Surrogate-model predictions

formula  symmetry  system  theory  result
ZrO2  P42/nmc  Ga_Zr–V_Zr pair [-5], tetragonal  ML-HSE06  migration barrier 2.8 eV
3C-silicon carbide  -  vacancy-mediated vanadium diffusion on the carbon sublattice, singly positive  estimated r2SCAN  migration barrier 5.49 eV
bulk 2H-WSe2  -  S on interstitial sites [+2]  ML-r2SCAN  migration barrier 1.17 eV
silicon  -  interstitial Pt atoms [+1]  ML-r2SCAN  migration barrier 0.36 eV
ZnO  P63mc  substitutional Fe on the Zn sublattice diffusing with a Zn vacancy in charge state -3, wurtzite  ML-r2SCAN  migration energy 1.02 eV
Y2O3  -  substitutional W on the Y sublattice diffusing with a Y vacancy in charge state 0, bixbyite  estimated r2SCAN  diffusion barrier 3.41 eV
HfO2  P21/c  Y_Hf + V_Hf complex in charge state -5, monoclinic  estimated r2SCAN  migration enthalpy 2.73 eV
zinc-blende AlAs  -  interstitial Ta atoms carrying total charge +3  estimated r2SCAN  migration barrier 1.71 eV
TiO2  -  interstitial Se atom with charge +4, rutile  ML-predicted r2SCAN  migration barrier 1.47 eV
zinc-blende ZnTe  -  Re substituting Zn and migrating via a Zn vacancy carrying total charge +1  surrogate r2SCAN  rate-limiting migration barrier 1.82 eV
TiSi2  -  O(Ti) diffusing via V(Ti), C54  ML-estimated r2SCAN  hopping barrier for long-range diffusion 3.97 eV
SiGe  F-43m  vanadium migration by the interstitial mechanism, ordered zinc-blende, charge +2  ML-estimated r²SCAN  migration barrier 1.44 eV